formula & symmetry & system & method & remark & result \\
\hline
hexagonal NbN (10-12)/orthorhombic Ba2PdF6 (100), lattice match 2 & - & - & ML-r2SCAN+rVV10 with HSE06 band edges & this method failed a lab check & n-type barrier height 1.1 eV \\
Ga4HfO8 & C2/m & (20-1) surface & ML-r2SCAN meta-GGA & - & valence band maximum below the vacuum level 8.1 eV \\
CuBe7Al & I41md & - & ML-r2SCAN meta-GGA & - & estimated band gap Eg 0.0 eV \\
Ti5Si4 & P63/mcm & (10-10) facet & ML-r2SCAN meta-GGA & - & E_vac − EF 4.7 eV \\
monolayer MoSSe (Se side down) on HfSiS & - & - & ML-r2SCAN+rVV10 with HSE06 band edges & this method failed a lab check & n-type barrier height 1.2 eV \\
BiPO4 & P21/c & - & ML-r2SCAN meta-GGA & - & hole effective mass mh* 2.3 mₑ \\
a-B0.7Si0.3O1.65 gate dielectric on monolayer MoTe2 & - & - & ML-r2SCAN with hybrid band edges & a learned potential made the glass; this method failed a lab check & conduction band offset of B0.7Si0.3O1.65 with respect to MoTe2 2.9 eV \\
TiVMn6 & P4/mmm & - & ML-r2SCAN meta-GGA & - & incompressibility 81 GPa \\
Ta3Ba/a-HfSiO4 & - & - & ML-r2SCAN meta-GGA & a learned potential made the glass & work of separation with slabs frozen at the interface geometry 1.9 J/m2 \\
Ca2In3Ga15CuRh2 & P1 & - & ML-r2SCAN meta-GGA & - & Drude plasma energy ħΩ_p 4.1 eV \\
ScRuGa & P-62m & Ru and Sc on each other's sites, charge: 0 & ML-r2SCAN meta-GGA & - & formation energy of a pair of neighbouring anti-site defects 2.1 eV \\
Sr3Mg2Fe2Tc2Sn3O18 & P3m1 & - & ML-r2SCAN and HSE06 & - & low-frequency dielectric constant 20 \\
Sb (0001) in contact with LaOCl (001) & - & - & ML-r2SCAN+rVV10 with HSE06 band edges & - & n-type barrier height 2.0 eV \\
Ti0.79Ge0.21Ox glass & - & - & ML-r2SCAN+rVV10 & a learned potential made the glass & energy of formation from the elements -3.0 eV atom⁻¹ \\
amorphous Si51La29Al11Mg9 oxide & - & - & ML-r2SCAN meta-GGA & a learned potential made the glass & form. energy -3.2 eV atom⁻¹ \\
interface of GaSb with Al0.625Ga0.375As0.375Sb0.625, strained to InP (001) & - & - & ML-HSE06 + SOC & this method failed a lab check & conduction band offset of Al0.625Ga0.375As0.375Sb0.625 with respect to GaSb 0.1 eV \\
Y3ZnAu & P-3 & (0001) facet & ML-r2SCAN meta-GGA & - & specific surface energy 1.1 J/m2 \\
LaV3Ga2Cu9P9 & I-4m2 & - & ML-r2SCAN+rVV10 & - & estimated band gap Eg 0.0 eV \\
hexagonal Cr2AlC (0001)/rhombohedral RbSmS2 (10-14) & - & - & ML-r2SCAN+rVV10 with HSE06 band edges & this method failed a lab check; 4f levels left out & n-type barrier height 0.4 eV \\
AgPS3 & P42/mnm & (100) facet & ML-r2SCAN meta-GGA & - & specific surface energy 0.1 J/m2 \\
La8GeP3Se4 & R-3m & - & ML-r2SCAN+rVV10 & - & formation energy per atom -2.0 eV atom⁻¹ \\
interface of NaSb0.75Ta0.25O3 with BiInO3, strained to BaTiO3 (001) & - & - & an ML model of a dielectric-dependent hybrid + SOC & this method failed a lab check & valence band offset of NaTa0.25Sb0.75O3 with respect to BiInO3 -1.3 eV \\
Te0.75Ge0.22Sb0.03 glass & - & - & ML-r2SCAN+D3 & a learned potential made the glass & estimated Eg (without band tails) 0.9 eV \\
MgCo7In2P2 & I4/mmm & - & ML-r2SCAN meta-GGA & - & Drude plasma energy ħΩ_p 3.0 eV \\